# Predictions of a model fitted to DFT

At the ML-r²SCAN+SOC level, trigonal SrSnSeO$_6$ [P-31c] shows a r2SCAN+SOC band gap of 3.22 eV.
At the ML-r²SCAN+SOC level, monoclinic RbBrCl$_6$ [C2/m] shows a r2SCAN+SOC band gap of 2.35 eV.